Machine-learning estimates, not calculations

Pt₃Si(111̄)/Mg₂PN₃(100); ML-predicted r²SCAN+rVV10 (remark: this method failed a lab check: work of separation); work of separation W_sep 1.63 J/m²
TiGa₃(101)/Sc₂O₂S(0001); ML-predicted r²SCAN+rVV10 (remark: this method failed a lab check: work of separation); work of separation W_sep 0.68 J/m²